Properties predicted by machine learning for known or invented materials (not first-principles results).

[ML-DFT-r2SCAN] hexagonal Sc5Ru24 (No. 191): daylight transmittance of a 10 nm film = 10.6 %
[ML-r2SCAN+rVV10 shifted to the HSE06 gap] BaMn2NbSe4 (I222): refractive index n (λ → ∞) = 2.95